Surrogate-model predictions

[ML-estimated r2SCAN+rVV10] Fm-3m Ag(110) on Pm-3m YZn(100): separation work = 2.43 J/m2
[ML-estimated r2SCAN+rVV10] cubic Xe (111) with a hexagonal NiAs (10-10) overlayer (remark: this method failed a lab check: work of separation): separation work = 0.17 J/m2
[ML-estimated r2SCAN+rVV10] Fm-3m Co2MnSi(110) on P213 ZrOS(100) (remark: this method failed a lab check: work of separation): separation work = 1.92 J/m2
[ML-estimated r2SCAN+rVV10] Fm-3m CoSi2(110) on R-3m PtCoO2(01-12): separation work = 2.79 J/m2
[ML-estimated r2SCAN+rVV10] orthorhombic SrZnO2 (001) with a palmierite-type Ba3P2O8 (0001) overlayer: separation work = 0.63 J/m2
[ML-estimated r2SCAN+rVV10] P21/c Ba2TiO4(10-1) on Pnma GeSe(001): separation work = 0.73 J/m2
[ML-estimated r2SCAN+rVV10] I4/mcm CuAl2(211) on Fm-3m KCl(100) (remark: this method failed a lab check: work of separation): separation work = 0.32 J/m2
[ML-estimated r2SCAN+rVV10] CuZn (110) bonded to BiOCl (001) (remark: this method failed a lab check: a work of adhesion's change between two substrates): ideal work of separation (W_sep) = 0.3 J/m2
[ML-estimated r2SCAN+rVV10] Fd-3m YIr2(111) on P63/mmc SrAgP(0001) (remark: this method failed a lab check: work of separation): separation work = 2.7 J/m2
[ML-estimated r2SCAN+rVV10] fcc Co (111) with an orthorhombic Ti3B4 (001) overlayer: separation work = 4.09 J/m2
[ML-estimated r2SCAN+rVV10] monoclinic CoGe (110) with a cubic ScAs (100) overlayer: separation work = 1.96 J/m2
[ML-estimated r2SCAN+rVV10] Im-3m V(100) on Cmcm TaB(010): separation work = 5.03 J/m2